Estimates only: a machine-learned model predicted what each named method would give, and no value below is a calculation or measurement. Some random noise has been added.

The surrogate r2SCAN interfacial segregation energy for an interstitial Au atom at the Si(110) face beneath a layer of LaGa2 (remark: an idealized interface) is -3.0 eV.
Going by surrogate r2SCAN, the bulk-to-interface segregation energy for the Ag_i defect at the Ni3B/Si(110) interface (remark: an idealized interface) should be -3.3 eV.
Note that the surrogate HSE06 defect-pair binding energy for Fe at an interstitial site adjacent to a single H atom replacing O in TiO2 (P42/mnm) (remark: all defects neutral) is 1.8 eV.
We report the surrogate r2SCAN relaxed film-substrate work of separation for W(110) on TaN-ended ε-Fe2N-type Ta2N(10-11) with Cl impurities at 9.9e14 cm⁻² between them (remark: not checked against measurements) as 0.5 J/m2.
The surrogate r2SCAN number for the best-site segregation energy of interstitial H at the Lu/Si(110) interface (remark: an idealized interface) is -1.55 eV.
In the case of Se at a site normally held by Si where amorphous Y0.8Sr0.2O1.4 meets Si(001) (remark: an idealized interface; a learned potential made the glass), the segregation energy (energy change on moving the dopant from inside the semiconductor to its most stable interface site) from surrogate r2SCAN is about -0.7 eV.
Our surrogate r2SCAN estimate of the solute segregation energy (energy with the dopant at its preferred interface site less that with it in the semiconductor) for H at an interstitial site at the In (body-centred tetragonal)/Ge(110) interface (remark: an idealized interface) is -0.9 eV.
The short answer is that the surrogate HSE06 full dissociation energy (cost of separating the cluster into a vacancy and individual dopants, all neutral) for a single In3CV defect in Ge (Fd-3m) is 2.8 eV.
The value we adopt for the surrogate HSE06 neutral-pair binding energy of a single C atom replacing Si as a nearest neighbour of one Fe atom in an interstitial position in SiGe is about 0.7 eV.
For a complex of a single B interstitial and a single Mg vacancy at nearest-neighbour separation in rock-salt MgO, the surrogate HSE06 pair stabilization energy (energy saved by combining two neutral defects into a neutral complex) is 7.6 eV.
With the surrogate HSE06 functional, the neutral-pair binding energy for Al at a site normally held by Si with the Au_Si substitutional defect as its nearest neighbour in silicon works out to 0.5 eV.
The value we adopt for the surrogate r2SCAN work of separation (relaxed, with the impurity staying on whichever surface gives the lower energy) of the interface between Au(111) and C49-type TiSi2(010) containing S at a coverage of 0.67 ML (remark: not checked against measurements) is about 0.1 J/m².
The surrogate r2SCAN value of the segregation energy (final minus initial energy as the dopant leaves the semiconductor interior for the best interface site) for one Zn atom in an interstitial position where Y5Ge3 meets Si(111) (remark: an idealized interface) is -2.19 eV.
At the surrogate HSE06 level, the pair stabilization energy (energy saved by combining two neutral defects into a neutral complex) for a pair of adjacent defects in zinc-blende InP comprising the Y_In substitutional defect and O substituting for P is 1.3 eV.
